Approximate values from a learned model for known or invented materials (not calculations):

Formula	Symmetry	System	Theory	Remark	Result
I41/amd TiO2(112) on C2/m AlWO4(20-1)	-	-	ML-r2SCAN+rVV10	this method failed a lab check	work of separation W$_{sep}$ 0.9 J/m2
Zn$_{0.44}$In$_{0.29}$Ti$_{0.27}$O$_{1.415}$ glass	-	-	ML-r2SCAN+rVV10	a learned potential made the glass	ρ 5.6 g/cm³
tetragonal Ga$_{6}$NbZr(103)	P4/mmm, no. 123	-	ML-r²SCAN	-	electron work function 4.2 eV
WCo4Zn	F-43m	-	ML-r²SCAN	-	estimated E$_{g}$ 0.0 eV
Al$_{0.53}$Zr$_{0.41}$Se$_{0.06}$ glass	-	-	ML-r2SCAN with HSE06's shift	a learned potential made the glass; this method failed a lab check	estimated band gap energy by the Tauc method 2.7 eV
aluminum germanium oxynitride glass (Ge/(Al+Ge) = 0.28, N/(N+O) = 0.42)	-	-	ML-r2SCAN+rVV10	a learned potential made the glass	Young's modulus E 170 GPa
tetragonal Pd$_{14}$SiTa	P4/mmm, no. 123	-	ML-r²SCAN	-	plasma frequency 3.8 eV
tetragonal In$_{2}$O$_{3}$(116)	P4$_{2}$/nmc, no. 137	from the bulk band edges	ML-HSE	-	ionization potential (IP) 7.5 eV
tetragonal AgGaS$_{2}$	I$\bar{4}$2d, no. 122	paired Ga-on-Ag and Ag-on-Ga antisites, charge: 0	ML-r²SCAN	-	site-exchange energy for two neighboring atoms 1.5 eV
monoclinic BGa$_{3}$N$_{4}$	Cm, no. 8	neutral missing nitrogen atom (VN), N-rich	ML-r²SCAN	-	ΔE$_{f}$ 3.0 eV
crystalline Nb$_{3}$WC$_{4}$ electrode on Al$_{2}$O$_{3}$	-	-	ML-r²SCAN	a learned potential made the glass; this method failed a lab check	Φ$_{m}$,eff 4.0 eV
TiTa2Ru3	P4/mmm	-	ML-r²SCAN	-	plasma frequency 4.6 eV
Lu2Mg3CdTe7	Cc	-	ML-r²SCAN	-	modulus of elasticity in shear 16 GPa
V5Ni12SnRu4W14	P-3m1	-	ML-r²SCAN	-	estimated E$_{g}$ 0.0 eV
monoclinic C$_{13}$H$_{9}$ClF$_{3}$N	P2$_{1}$/m, no. 11	-	ML-r2SCAN+rVV10	-	formation energy from the elements -0.2 eV/atom
interface of LaScO$_{3}$ with YGa$_{0.25}$Lu$_{0.75}$O$_{3}$, coherently strained to (001)-oriented BiGa$_{0.75}$In$_{0.25}$O$_{3}$	-	-	an ML model of a dielectric-dependent hybrid with spin–orbit coupling	this method failed a lab check	valence band offset (LaScO$_{3}$ relative to YGa$_{0.25}$Lu$_{0.75}$O$_{3}$) -0.3 eV
hexagonal NbN(10$\bar{1}$1)/tetragonal CaGeN$_{2}$(001) contact	-	-	ML-r2SCAN+rVV10 with HSE06 band edges	this method failed a lab check	electron Schottky barrier 1.8 eV
cubic MgSbSn$_{2}$	Fm$\bar{3}$m, no. 225	-	ML-r²SCAN	-	bulk resistivity at room temperature 22 uOhm cm
monoclinic Pt$_{4}$Rh$_{3}$V$_{2}$	C2/m, no. 12	-	ML-r²SCAN	-	B$_{0}$ 266 GPa
WIr$_{3}$/α-Ga$_{2}$O$_{3}$(0001) interface	-	-	ML-r²SCAN	-	interface energy per unit area 2.6 J/m2
Si$_{0.86}$Ti$_{0.07}$B$_{0.07}$O$_{1.96}$ glass	-	-	ML-r2SCAN+rVV10	a learned potential made the glass	energy of formation -3.0 eV/atom
interface of HgZnS (Hg content 31.25%) with AlAs, coherently strained to (110)-oriented GaAs	-	-	ML-HSE06 with spin–orbit coupling	this method failed a lab check	conduction band offset (AlAs relative to Hg$_{0.3125}$Zn$_{0.6875}$S) 0.8 eV
orthorhombic Ca$_{3}$Ti$_{2}$O$_{7}$(100) on top of orthorhombic AlInN$_{2}$(100) [wurtzite (11-20)]	-	-	ML-r2SCAN+rVV10 with HSE06 band edges	-	valence band offset (Ca$_{3}$Ti$_{2}$O$_{7}$ relative to AlInN$_{2}$) -2.2 eV
orthorhombic ordered Ba$_{1.5}$Ca$_{0.5}$Si	Ibam, no. 72	lanthanum at the barium position (LaBa)	ML-r2SCAN with HSE06 band edges	further charges may be stable	(0/+1) CTL above the VBM 0.3 eV